Calculated results with some random noise added

| Formula | Space group | System | Functional | Remark | Result |
|---|---|---|---|---|---|
| wurtzite GaN | P63mc | Mn_Ga substitutional defect adjacent to Cd on the Ga sublattice | approximate HSE06 | - | complex binding energy, Cd_Ga(0) + Mn_Ga(+1) → Cd_Ga–Mn_Ga(+1) 1.38 eV |
| monoclinic ZrO2 | - | one La atom in place of a host Zr atom immediately neighbouring the N-on-O substitution | approximate HSE06 | the host may rearrange around La_Zr–N_O(+6); La_Zr–N_O(+6) may not be converged; the host may rearrange around La_Zr(+1) | fixed-charge binding energy for La_Zr(+1) + N_O(+5) → La_Zr–N_O(+6) 0.91 eV |
| α-Al2O3 | - | C on O's site next to Y on Al's site | approximate HSE06 | - | fixed-charge binding energy (q = +3) 0.79 eV |
| 4H-SiC | - | Si_C-V_C complex | approximate HSE06 | Si_C–v_C can rearrange into a lower defect | fixed-charge binding energy (q = +2) 0.86 eV |
| baddeleyite-type HfO2 | - | C on O's site next to Lu on Hf's site | approximate HSE06 | - | charge-conserving binding energy for C_O(+3) + Lu_Hf(-1) → C_O–Lu_Hf(+2) 1.28 eV |
| silicon | - | Bi_Si-V_Si pair | approximate HSE06 | - | charge-conserving binding energy for Bi_Si(+1) + v_Si(0) → Bi_Si–v_Si(+1) 1.72 eV |